Estimates, from a fitted model

Cr1 Ir1 Rh1 / ML-estimated elastic constant C44 / 207 GPa